Properties predicted by machine learning for real and hypothetical materials (not first-principles results)

- melt-quenched amorphous 37.9La₂O₃–42.8HfO₂–19.3SrO (mol%): ML-r2SCAN with HSE06's shift (remark: a learned potential made the glass; this method failed a lab check) refractive index (633 nm) 2.028
- ErIr₂Ge₂ (erbium iridium germanide) in #12: ML-DFT (r2SCAN) average interband ε₂ between 800 and 2500 nm 20.3
- F12 Sb2 Sr1 in #2: ML-r2SCAN+rVV10 estimated volume deformation potential of the minimum direct band gap 0.08 eV
- Sr₃Cu₁₃Rh₂O₁₄ (strontium copper rhodium oxide) in #139: ML-r2SCAN+U magnitude of the spin polarisation of the Fermi-level density of states 58.7 %